Zn₁₄CuTlS₁₆ (111) in P-4m2 / ML-r²SCAN / surface energy σ: 0.6 J/m^2
a-Si₀.₈La₀.₂O₁.₁₆N₀.₅ deposited on 1L-WS₂ / ML-r²SCAN with hybrid band edges (remark: a learned potential made the glass; this method failed a lab check) / conduction band offset ΔEc (positive if lower in WS₂): 2.3 eV